Estimates from a network trained on simulations for possibly hypothetical materials

Calculations on monolayer HfSe2 on PtTe2 with ML-r2SCAN+rVV10 yield a unrelaxed work of separation of 0.26 J/m².
Calculations on lead (100)/ML bismuth oxybromide with ML-r2SCAN+rVV10 yield a unrelaxed work of separation of 0.27 J/m².
Calculations on monolayer ZrSe3 on In(101) with ML-r2SCAN+rVV10 yield a unrelaxed work of separation of 0.85 J/m².
With ML-r2SCAN+rVV10, we obtain for nickel (110)/ML arsenene a unrelaxed work of separation of 2.94 J/m².
Calculations on nickel (111)/ML WSi2N4 with ML-r2SCAN+rVV10 yield a unrelaxed work of separation of 0.51 J/m².
Calculations on zirconium silicon sulfide/ML bismuth selenide with ML-r2SCAN+rVV10 yield a unrelaxed work of separation of 0.30 J/m².
Calculations on monolayer GaTe on Ir(111) with ML-r2SCAN+rVV10 yield a unrelaxed work of separation of 1.23 J/m².
With ML-r2SCAN+rVV10, we obtain for platinum ditelluride/ML palladium disulfide a unrelaxed work of separation of 0.29 J/m².
With ML-r2SCAN+rVV10, we obtain for platinum ditelluride/ML molybdenum disulfide a unrelaxed work of separation of 0.28 J/m².
With ML-r2SCAN+rVV10, we obtain for hafnium (10-10)/ML tin monoxide a unrelaxed work of separation of 2.34 J/m².
Calculations on tantalum nitride (100)/ML WSSe (S side down) with ML-r2SCAN+rVV10 yield a unrelaxed work of separation of 1.47 J/m².
Calculations on Td-WTe2/ML WSi2N4 with ML-r2SCAN+rVV10 yield a unrelaxed work of separation of 0.27 J/m².
Calculations on monolayer Bi2Se3 on WSi2(110) with ML-r2SCAN+rVV10 yield a unrelaxed work of separation of 1.46 J/m².
With ML-r2SCAN+rVV10, we obtain for platinum (100)/ML tin diselenide a unrelaxed work of separation of 3.19 J/m².
With ML-r2SCAN+rVV10, we obtain for gold (110)/ML tin monoxide a unrelaxed work of separation of 1.25 J/m².
With ML-r2SCAN+rVV10, we obtain for Td-MoTe2/ML gallium selenide a unrelaxed work of separation of 0.23 J/m².